Estimates, from a fitted model

# ML-estimated C33 [gigapascals]
Ti<sub>1.16</sub>Al<sub>0.84</sub>, 202
Ba<sub>1.9</sub>Sr<sub>0.1</sub>InO<sub>3</sub>Cl, 107
Mn0.044Sc0.044Sn0.073Al0.839N, 328
B<sub>2</sub>Ir, 684
KTbYNbS6, 73
Eu<sub>2</sub>Ga<sub>2</sub>Si<sub>3</sub>, 113
TiFeCo2C2, 360
CaCuO<sub>6</sub>Pt<sub>2</sub>, 234
N<sub>2</sub>Y, 382
K2HgTeBr7, 23.7
MoCe2, 105
Ba<sub>4</sub>Br<sub>3</sub>F<sub>9</sub>Sn<sub>2</sub>, 38.6
Mg<sub>0.063</sub>C<sub>0.0095</sub>Zr<sub>0.0536</sub>Al<sub>0.874</sub>N, 323
CaZn2AlN3, 255
Mg<sub>0.99</sub>Mn<sub>0.01</sub>O<sub>2</sub>H<sub>2</sub> [P-3m1], 48.9
CoCrO<sub>2</sub> [R-3m], 419
Co<sub>2</sub>O<sub>3</sub>, 372
Ga<sub>2</sub>SiW<sub>5</sub>, 402
Cd<sub>2</sub>GeTe<sub>4</sub>, 44.7